| Formula | Symmetry | Method | Absorption of a small sphere in water (700 to 1350 nm) [μm²/μm³] |
|---|---|---|---|
| BiLa4PO2 | No. 176 | ML-r²SCAN+rVV10 | 10.9 |
| CaBe2Ge2-type Ir2HoSi2 | - | ML-DFT (r2SCAN) | 5.65 |
| Cu2Zn6MgHf3Ca2 | No. 15 | ML-DFT (r2SCAN) | 4.99 |
| TiVAs2 | No. 187 | ML-DFT (r2SCAN) | 5.04 |
| AgZn2La4Li | No. 162 | ML-DFT (r2SCAN) | 5.30 |
| GaSn2Ru2Y | No. 123 | ML-DFT (r2SCAN) | 6.79 |
| Mn2GdSi2 | No. 139 | ML-DFT (r2SCAN) | 5.07 |
| AuCu3Ba2As4 | No. 115 | ML-DFT (r2SCAN) | 11.6 |
| Sn2NpNa3Se6 | No. 166 | ML-r²SCAN+rVV10 | 5.32 |
| FeNiCuS4 | No. 164 | ML-r²SCAN+rVV10 | 5.86 |
| AlMgHf | No. 129 | ML-DFT (r2SCAN) | 4.61 |
| RhGa2 | Fm-3m | ML-DFT (r2SCAN) | 2.95 |